Surrogate-model predictions for known or invented materials (not first-principles results):

1. Ag₂Au₇Bi₃O₆ [#12]: ML-r²SCAN formation energy -0.43 eV/atom
2. CaMg₂Te₃ [#58]: ML-r2SCAN+rVV10 formation energy -1.26 eV/atom